ML estimates for real and hypothetical materials (not simulated directly):

Within ML-r2SCAN+rVV10, Th(C2O4)2·4H2O [C2/c, No. 15] is found to have a vibrational free energy (100 K) of 170 meV/atom. LaRbSe2 [R-3m, No. 166] was studied in ML-r2SCAN+rVV10, where its vibrational free energy (100 K) equals 12 meV/atom. PtMgSr2 [Cmcm, No. 63] was studied in ML-r2SCAN, where its vibrational free energy (100 K) equals 12 meV/atom. Within ML-r2SCAN, SnBi4S8 [P-4m2, No. 115] is found to have a vibrational free energy (100 K) of 22 meV/atom. IrTe6Br3 [R-3c, No. 167] was studied in ML-r2SCAN+rVV10, where its vibrational free energy (100 K) equals 11 meV/atom. Within ML-r2SCAN, AlBiNa2S4 [Pmn21, No. 31] is found to have a vibrational free energy (100 K) of 32 meV/atom. Within ML-r2SCAN, PtCoGaS4 [P-1, No. 2] is found to have a vibrational free energy (100 K) of 43 meV/atom. Within ML-r2SCAN+rVV10, Cu2Hf2GeSe6 [Imm2, No. 44] is found to have a vibrational free energy (100 K) of 20 meV/atom. palladium dichloride [C2/c, No. 15] was studied in ML-r2SCAN+rVV10, where its vibrational free energy (100 K) equals 31 meV/atom. Cu2CoMg3 [P2/m, No. 10] was studied in ML-r2SCAN, where its vibrational free energy (100 K) equals 32 meV/atom. Within ML-r2SCAN+rVV10, CsI [Pm-3m] is found to have a vibrational free energy (100 K) of -4 meV/atom. Within ML-r2SCAN+U, MnLiNaO2 [P-3m1, No. 164] is found to have a vibrational free energy (100 K) of 58 meV/atom. Within ML-r2SCAN, Ti2SiC [P1, No. 1] is found to have a vibrational free energy (100 K) of 66 meV/atom. Within ML-r2SCAN, Mo2C [P-31m] is found to have a vibrational free energy (100 K) of 59 meV/atom. Within ML-r2SCAN, SnIn2SrO6 [R3, No. 146] is found to have a vibrational free energy (100 K) of 57 meV/atom. Within ML-r2SCAN+rVV10, YAsSe4 [P-1, No. 2] is found to have a vibrational free energy (100 K) of 21 meV/atom. AlSbO3 [R-3, No. 148] was studied in ML-r2SCAN+rVV10, where its vibrational free energy (100 K) equals 77 meV/atom. barium cadmium pyrophosphate [P-1, No. 2] was studied in ML-r2SCAN, where its vibrational free energy (100 K) equals 82 meV/atom. Within ML-r2SCAN, Ba2Cu3O4F2 [I4/mmm] is found to have a vibrational free energy (100 K) of 42 meV/atom. Within ML-r2SCAN, Y3NiSb2Pt [Amm2] is found to have a vibrational free energy (100 K) of 17 meV/atom. Zn8Te7S [P-42m, No. 111] was studied in ML-r2SCAN+rVV10, where its vibrational free energy (100 K) equals 19 meV/atom. KSbSeS2 [Immm, No. 71] was studied in ML-r2SCAN+rVV10, where its vibrational free energy (100 K) equals 19 meV/atom. Within ML-r2SCAN, CoMn2K3Sb3 [P-1, No. 2] is found to have a vibrational free energy (100 K) of 15 meV/atom. HgBi2S4 [I-4] was studied in ML-r2SCAN, where its vibrational free energy (100 K) equals 18 meV/atom.